ML estimates for real and hypothetical materials.

[ML-r2SCAN] Mo3Os/6H-SiC (0001): interface energy = 1.83 J/m²
[ML-r2SCAN] Zr2Cu/GaAs (110): interface energy = -0.83 J/m²
[ML-r2SCAN] AuCu on AlGaAs2(001): interface energy = 0.73 J/m²
[ML-r2SCAN] TiRh3/AlN (000-1): interface energy = 1.97 J/m²
[ML-r2SCAN] CoGa/ZnO (0001): interface energy = 1.03 J/m²
[ML-r2SCAN] CaSi/β-Ga2O3 (-201): interface energy = -3.98 J/m²
[ML-r2SCAN] AuCu3/CdS (0001): interface energy = 0.75 J/m²
[ML-r2SCAN] ScB12/GaAs (100): interface energy = 1.58 J/m²